Machine-learning estimates, not calculations

1. ThRh$_3$(111)/SrMg$_2$Bi$_2$(0001): surrogate r2SCAN+rVV10 (remark: this method failed a lab check: work of separation) W$_{sep}$ 1.9 J/m2